Rough figures, taken from calculations and perturbed at random.

For Ni(001) on top of OsO₂(110), approximate r2SCAN+rVV10 gives the work of separation as about 2.25 J/m².
The approximate r2SCAN+rVV10 data give the work of separation for K(110) on TiAl-ended Ti3AlC(001) (antiperovskite structure) as 0.3 J/m².
Within the approximate r2SCAN+rVV10 approximation, the work of separation for Fm-3m ZrO2(111) on P-421m BaS3(100) takes the value about 0.6 J/m².
Question: For cubic LiZn(100) deposited on orthorhombic PdSe₂(001) (remark: this method failed a lab check: work of separation), what is the work of separation in approximate r2SCAN+rVV10? Answer: 1.24 J/m².
